A machine-learned model estimated all of the following values to approximate the stated functional; they are not calculations or measurements. Some random noise has been added.

Question: For Zr(0001) deposited over O impurities at 8.8e14 cm⁻² on TiSi(110) (remark: not checked against measurements), what is the work of separation in ML-predicted DFT-r2SCAN? Answer: 1.32 J/m^2.
Entry for Ca(111)/ScB2(10-11) with 3.2 atoms of Si per square nanometre between film and substrate (remark: this method has passed no lab check, and failed one on pairs that react): ML-predicted r²SCAN+rVV10 relaxed adhesion energy (work per area to split the interface, minimized over which surface keeps the impurity) = 1.8 J/m^2.
When an overlayer of Pt(001) on PtCoO2(11-20) with 6.9 atoms of S per square nanometre at the buried interface (remark: not checked against measurements) is treated with ML-predicted DFT-r2SCAN, the relaxed separation energy per unit area is 1.1 J/m^2.
This section concerns the Rh(111)/CaCO3(10-14) interface with 2/3 ML of Mg (remark: this method failed a lab check: a work of adhesion's change between two substrates), whose impurity-modified work of separation in ML-predicted r²SCAN+rVV10 is 0.7 J/m^2.
In the case of a film of In(101) on YF3(010) with 9.9e14 Mg atoms per square centimetre at the interface (remark: not checked against measurements), the relaxed work of separation (impurity left on the energetically preferred surface) from ML-predicted DFT-r2SCAN is 0.4 J/m^2.
This section concerns the Co(0001)/rutile-type TiO2(101) boundary decorated with F at an areal density of 4.0 nm^-2 (remark: not checked against measurements), whose work of separation after relaxation in ML-predicted DFT-r2SCAN is 1.2 J/m^2.
The ML-predicted r²SCAN+rVV10 work of separation after relaxation for a film of Ni(111) on corundum-type Ga2O3(0001) with P at 0.23 monolayer coverage at the interface (remark: this method failed a lab check: a work of adhesion's change between two substrates) is 1.4 J/m^2.
The table lists the ML-predicted r²SCAN+rVV10 film-substrate work of separation (including relaxation, with the impurity remaining on the surface where it is more stable) for a film of Cr(110) on TiB(101) with 8.6e14 atoms/cm² of N at the interface (remark: this method has passed no lab check, and failed one on pairs that react) as 3.1 J/m^2.
This section concerns a film of Cd(0001) on Al-terminated AlB2(0001) with an amount of H equivalent to 1/4 ML at the interface (remark: this method has passed no lab check, and failed one on pairs that react), whose relaxed film-substrate work of separation in ML-predicted r²SCAN+rVV10 is 0.8 J/m^2.
The relaxed separation work for the interface between Al(111) and YB6(111) containing S at 0.85 monolayer coverage (remark: not checked against measurements), according to ML-predicted DFT-r2SCAN, is 0.97 J/m^2.
In ML-predicted r²SCAN+rVV10, the relaxed work of separation (impurity left on the energetically preferred surface) associated with the Mo(110)/polar orthorhombic hafnia-type ZrO2(210) stack with 2.6 atoms/nm² of Cr between the layers (remark: this method failed a lab check: a work of adhesion's change between two substrates) is 2.21 J/m^2.
The work of separation obtained with ML-predicted r²SCAN+rVV10 for Sn(100) on TiSi(001) with 9.9 atoms of Mn per square nanometre where the two meet (remark: this method has passed no lab check, and failed one on pairs that react) is 3.2 J/m^2.
In the ML-predicted r²SCAN+rVV10 description of corundum-type Ga2O3(11-20) covered first with N at a coverage of 1.00 ML and then with Au(111) (remark: this method failed a lab check: a work of adhesion's change between two substrates), the relaxed work of separation (impurity left on the energetically preferred surface) is 0.3 J/m^2.
In this work, the work of separation (relaxed separated slabs minus the joined interface, per unit area, with the impurity on its preferred side) for the Sn(100)/PtSi(111) interface with 7.5e14 atoms/cm² of Cl (remark: this method has passed no lab check, and failed one on pairs that react) at the ML-predicted r²SCAN+rVV10 level is 0.9 J/m^2.
The ML-predicted DFT-r2SCAN value of the interfacial work of separation for NiAl(110) in contact with Ti5Si3(10-10) across an interface containing B at 2/3 monolayer coverage (remark: not checked against measurements) is 2.9 J/m^2.
